Surrogate-model predictions

{"compound": "yttrium sesquicarbide (110) on top of silver selenate (011)", "method": "estimated r2SCAN+rVV10", "remark": "this method failed a lab check: work of separation", "work of separation [J/m²]": 3.3}
{"compound": "zirconium(0001) in contact with tantalum(V) nitride (110)", "method": "estimated r2SCAN+rVV10", "remark": "this method failed its lab check", "work of separation [J/m²]": 3.7}
{"compound": "aluminum(001) in contact with α-silicon nitride-type silicon nitride (10−10)", "method": "estimated r2SCAN+rVV10", "remark": "this method failed its lab check", "work of separation [J/m²]": 2.7}
{"compound": "LuIr2(111) on top of Ti2AlN(0001)", "method": "estimated r2SCAN+rVV10", "work of separation [J/m²]": 5.9}
{"compound": "P4/nmm ZrS(001) on I41/amd TiO2(112)", "method": "estimated r2SCAN+rVV10", "remark": "this method failed a lab check: work of separation", "work of separation [J/m²]": 0.7}
{"compound": "iridium(110) on top of lanthanum indate (110)", "method": "estimated r2SCAN+rVV10", "remark": "this method failed a lab check: work of separation", "work of separation [J/m²]": 2}
{"compound": "BaAg2(011) on top of Zr3O(0001)", "method": "estimated r2SCAN+rVV10", "work of separation [J/m²]": 1.9}
{"compound": "BaAg5(0001) on top of monoclinic molybdenum dioxide (100)", "method": "estimated r2SCAN+rVV10", "work of separation [J/m²]": 1.4}
{"compound": "P-4m2 InGaSb2(001) [zincblende (100)] on Fm-3m PbTe(100)", "method": "estimated r2SCAN+rVV10", "work of separation [J/m²]": 0.7}
{"compound": "B13C2(0001) on top of manganese(II) fluoride (101)", "method": "estimated r2SCAN+rVV10", "remark": "this method failed a lab check: work of separation", "work of separation [J/m²]": 2.2}
{"compound": "YCuS2(001) on top of RbHoS2(11-20)", "method": "estimated r2SCAN+rVV10", "work of separation [J/m²]": 0.5}
{"compound": "P-6m2 NbN(10-12) on I41md NbAs(103)", "method": "estimated r2SCAN+rVV10", "work of separation [J/m²]": 3.1}